{"formula": "Bi5Se8", "sg": "F-43m", "case": "(100) surface plane", "xc": "ML-RPBE", "E_ads of CO (RPBE) [eV]": -0.11}
{"formula": "CuPd3", "sg": "I4/mmm", "case": "(112) surface", "xc": "an ML model of the study of adsorption in HSE06+D4 (starting from r²SCAN's structures)", "H adsorption energy (HSE06+D4) [eV]": -0.80}
{"formula": "Ca4N", "sg": "Cmce", "case": "(010) surface", "xc": "ML-r²SCAN", "energy of chlorine adsorption with the regularized-restored SCAN (r²SCAN) functional [eV]": -3.23}
{"formula": "SiAs", "sg": "P63mc", "case": "(10-10) surface", "xc": "ML-BEEF-vdW, on RPBE's structures", "ΔE_ads of O* (DFT, BEEF-vdW) [eV]": -0.43}
{"formula": "BaAu3GaS4", "sg": "Pc", "case": "(10-1) surface plane", "xc": "an ML model of the study of adsorption in HSE06+D4 (starting from r²SCAN+rVV10's structures)", "H adsorption energy (HSE06+D4) [eV]": 0.66}
{"formula": "ZrCu8Mg3", "sg": "R3m", "case": "(0001) surface plane", "xc": "an ML model of the study of adsorption in HSE06 (starting from r²SCAN's structures)", "HSE06-calculated hydrogen adsorption energy ΔE_H [eV]": -0.53}
{"formula": "Cs2Mg3Bi2As2S12", "sg": "Ibam", "case": "(010) surface plane", "xc": "an ML model of the study of adsorption in HSE06 (starting from r²SCAN+rVV10's structures)", "HSE06-calculated sulfur adsorption energy ΔE_S [eV]": 0.69}
{"formula": "Tl4Cr4O13", "sg": "F-43m", "case": "(111) surface plane", "xc": "ML-r²SCAN", "energy of nitrogen adsorption with the regularized-restored SCAN (r²SCAN) functional [eV]": 1.77}